Predictions of a model fitted to DFT:

We ran ML-DFT-r2SCAN on a dilute Ca impurity in Re [P6_3/mmc, No. 194] and found that its enthalpy of dissolution of the solute from its elemental form is 3.82 eV.

We ran ML-DFT-HSE06 on amorphous Si67Ni25Ti8 oxide (remark: a learned potential made the glass) and found that its estimated E_gap (incl. tail states) is 4.73 eV.

When SiSbSe glass (atomic ratio Si:Sb:Se = 50:8:42) is calculated with ML-r2SCAN+rVV10 (remark: a learned potential made the glass), the ΔE_form is -0.15 eV atom⁻¹.

When PoCO3 [Cmce] is calculated with ML-r2SCAN+rVV10, the electron band mass is 0.58 m_0.